Q: What does ML-r²SCAN give for MnPd2Au2 (Pmmn)?
A: The largest on-site spin moment (sphere-integrated) is 4.27 μB.

Q: What does ML-r2SCAN+U give for CdFe<sub>2</sub>F<sub>6</sub> (C2/m)?
A: The largest on-site spin moment (sphere-integrated) is 3.44 μB.

Q: What does ML-r²SCAN give for CoIrCuAl (F-43m)?
A: The largest on-site spin moment (sphere-integrated) is 1.71 μB.

Task: estimate the ML-r²SCAN result for GdPt<sub>12</sub> (I4/mmm).
Answer: largest on-site spin moment (sphere-integrated) 7.01 μB

Task: estimate the ML-r²SCAN result for La<sub>2</sub>FeNiAl<sub>4</sub> (Amm2).
Answer: largest on-site spin moment (sphere-integrated) 2.15 μB

Q: What does ML-r²SCAN give for PuOsB<sub>4</sub> (P2)?
A: The largest on-site spin moment (sphere-integrated) is 4.39 μB.

Q: What does ML-r²SCAN give for Si<sub>4</sub>Ge<sub>2</sub>BAs<sub>2</sub>Ir<sub>3</sub> (P1)?
A: The largest on-site spin moment (sphere-integrated) is 0.43 μB.

Q: What does ML-r²SCAN give for Nb<sub>6</sub>Zn<sub>3</sub>Fe<sub>6</sub>Ni<sub>6</sub>Mo<sub>2</sub> (Fddd)?
A: The largest on-site spin moment (sphere-integrated) is 2.33 μB.